Predictions of a model fitted to DFT for possibly hypothetical materials (not simulated directly)

With ML-r2SCAN+U, we obtain for CoAlF5 in C2/m a gap slope with pressure of -6 meV/GPa.
Calculations on cubic C (110)/Ga (001) with ML-r2SCAN+rVV10 yield a shortest distance across of 2.0 Å.
Calculations on yttrium niobate in C2/m with ML-r2SCAN yield an electron polaron mass of 2.7 m_e.
With ML-r2SCAN, we obtain for MoCrNi6 in P4/mmm a volume of 11 Å³ per atom.